Estimates, from a fitted model

For each compound: ML-estimated bulk modulus [gigapascals]; ML-estimated heat of formation [eV/atom]; ML-estimated average atomic volume [Å³ per atom]
lithium iridium silicide (Li<sub>15.1064</sub>Ir<sub>1.3136</sub>Si<sub>4</sub>) | 38.0 -0.30 15.1
intermetallic Au<sub>3</sub>V<sub>5</sub> | 174 -0.08 15.0
Br<sub>14</sub>K<sub>2</sub>Si<sub>3</sub> | 9.5 -1.2 34
ClCoH<sub>2</sub>O<sub>5</sub> | 35.8 -0.72 10.6
Hf5Ga0.371Al0.159Si3 | 144 -0.79 18.2
yttrium cobalt sulfide (YCoS<sub>3</sub>) | 78 -1.4 18.6
Sb<sub>0.9</sub>As<sub>0.1</sub> | 41.2 -0.04 29
As<sub>10</sub>KS<sub>16</sub> | 16.4 -0.27 24
TbRu4Ge12 | 135 -0.33 16.9
magnesium beryllium telluride (Mg<sub>0.86</sub>Be<sub>0.14</sub>Te) | 41.6 -1.0 31
ReSeTe | 76 -0.33 23
Mn<sub>2</sub>OSi | 123 -1.1 11.6
LuInNi2 | 115 -0.46 16.3
lanthanum selenide (La<sub>5</sub>Se<sub>7</sub>) (#12) | 73 -2.2 27
CsEuFe<sub>4</sub>P<sub>4</sub> | 58 -0.74 18.5
As<sub>7</sub>BrCa<sub>2</sub>O<sub>18</sub>Pb<sub>3</sub> | 50 -1.7 15.6
lanthanum manganese gallium oxide (LaMn<sub>0.92</sub>Ga<sub>0.08</sub>O<sub>3</sub>) | 134 -3.0 12.1
bismuth chromium oxide (BiCrO<sub>4</sub>) | 79 -1.6 13.9
sodium thallium oxide (Na<sub>5</sub>Tl<sub>3</sub>O) (#63) | 25.6 -0.49 25
mercury tin iodide (Hg<sub>0.85</sub>Sn<sub>0.15</sub>I<sub>2</sub>) | 14.1 -0.38 40
Eu0.92Sr0.08Co1.92As2 | 49.2 -0.71 17.6
CaNiSe<sub>6</sub>Si<sub>2</sub> | 38.8 -0.8 23
lanthanum oxide (LaO<sub>2</sub>) | 146 -3.3 15.0
intermetallic Al<sub>0.8</sub>Co<sub>1.264</sub>Fe<sub>5.056</sub>W<sub>0.88</sub> | 179 -0.09 12.1
As<sub>2</sub>Pd<sub>4</sub>Sc | 139 -0.73 16.0
As<sub>6</sub>O<sub>25</sub>Si<sub>5</sub> | 72 -2.1 12.4
intermetallic K(ZnBi<sub>3</sub>)<sub>4</sub> | 37.0 -0.08 30
BLiO<sub>8</sub>W<sub>2</sub> | 83 -2.3 11.3
Mg2MnH6 | 66 -0.27 7.8
GeS<sub>8</sub>V<sub>6</sub> | 99 -1.1 16.1
P<sub>5</sub>W<sub>3</sub> | 231 -0.45 14.7
Ba0.4Ca0.6Se (Fm-3m) | 46.1 -2.3 30